{"formula": "amorphous HfO2-La2O3-Sc2O3 (molar ratio 66.7:28:5.3)", "xc": "ML-r2SCAN+rVV10", "remark": "a learned potential made the glass", "formation energy [eV/atom]": -3.77}
{"formula": "amorphous Al2O3-HfO2-Y2O3 (molar ratio 40.7:51.9:7.4)", "xc": "ML-r2SCAN+rVV10", "remark": "a learned potential made the glass", "formation energy [eV/atom]": -3.48}
{"formula": "amorphous Mo70Zr30", "xc": "ML-r2SCAN", "remark": "a learned potential made the glass", "formation energy [eV/atom]": 0.21}
{"formula": "amorphous Te91Sb9", "xc": "ML-r2SCAN+rVV10", "remark": "a learned potential made the glass", "formation energy [eV/atom]": 0.10}
{"formula": "amorphous Ta2O5-Y2O3 (molar ratio 53:47)", "xc": "ML-r2SCAN+rVV10", "remark": "a learned potential made the glass", "formation energy [eV/atom]": -3.45}
{"formula": "amorphous Al48Si27Ga25 oxide", "xc": "ML-r2SCAN+rVV10", "remark": "a learned potential made the glass", "formation energy [eV/atom]": -2.81}
{"formula": "amorphous Al63H37 (1.997 g/cm3)", "xc": "ML-r2SCAN+rVV10", "remark": "a learned potential made the glass", "formation energy [eV/atom]": 0.01}
{"formula": "amorphous Si70N24O6 (2.598 g/cm3)", "xc": "ML-r2SCAN+rVV10", "remark": "a learned potential made the glass", "formation energy [eV/atom]": -0.50}
{"formula": "amorphous Ta44Ni26B19W11", "xc": "ML-r2SCAN", "remark": "a learned potential made the glass", "formation energy [eV/atom]": -0.12}
{"formula": "amorphous Si58Ni39B3", "xc": "ML-r2SCAN", "remark": "a learned potential made the glass", "formation energy [eV/atom]": -0.14}
{"formula": "amorphous B0.31C0.58H0.11 (2.522 g/cm3)", "xc": "ML-r2SCAN+rVV10", "remark": "a learned potential made the glass", "formation energy [eV/atom]": 0.40}
{"formula": "amorphous W57Al43", "xc": "ML-r2SCAN", "remark": "a learned potential made the glass", "formation energy [eV/atom]": 0.16}
{"formula": "amorphous As46Ge38Te16", "xc": "ML-r2SCAN+rVV10", "remark": "a learned potential made the glass", "formation energy [eV/atom]": 0.10}
{"formula": "amorphous Y47Zr29Hf13Nb11 oxide", "xc": "ML-r2SCAN+rVV10", "remark": "a learned potential made the glass", "formation energy [eV/atom]": -3.69}
{"formula": "amorphous HfO2-Y2O3-SiO2 (molar ratio 68.5:12.4:19.1)", "xc": "ML-r2SCAN+rVV10", "remark": "a learned potential made the glass", "formation energy [eV/atom]": -3.63}
{"formula": "amorphous Nb2O5-ZrO2-B2O3 (26.1 mol% ZrO2 and 4.3 mol% B2O3, balance Nb2O5)", "xc": "ML-r2SCAN+rVV10", "remark": "a learned potential made the glass", "formation energy [eV/atom]": -2.93}
{"formula": "amorphous Zn10Sb7Te55Se28", "xc": "ML-r2SCAN+rVV10", "remark": "a learned potential made the glass", "formation energy [eV/atom]": -0.06}
{"formula": "amorphous Te55Ge26Sn19", "xc": "ML-r2SCAN+rVV10", "remark": "a learned potential made the glass", "formation energy [eV/atom]": -0.03}
{"formula": "amorphous Ga2O3-Al2O3-SnO2 (molar ratio 51.3:25.7:23)", "xc": "ML-r2SCAN+rVV10", "remark": "a learned potential made the glass", "formation energy [eV/atom]": -2.29}
{"formula": "amorphous Te33Se32Bi27B8", "xc": "ML-r2SCAN+rVV10", "remark": "a learned potential made the glass", "formation energy [eV/atom]": -0.18}
{"formula": "amorphous Te54Ba46", "xc": "ML-r2SCAN+rVV10", "remark": "a learned potential made the glass", "formation energy [eV/atom]": -1.50}
{"formula": "amorphous Sb23Mg15Se32P30", "xc": "ML-r2SCAN+rVV10", "remark": "a learned potential made the glass", "formation energy [eV/atom]": -0.35}
{"formula": "amorphous Se54Te31Ge15", "xc": "ML-r2SCAN+rVV10", "remark": "a learned potential made the glass", "formation energy [eV/atom]": -0.03}
{"formula": "amorphous ZnO-Bi2O3 (molar ratio 84.4:15.6)", "xc": "ML-r2SCAN+rVV10", "remark": "a learned potential made the glass", "formation energy [eV/atom]": -1.42}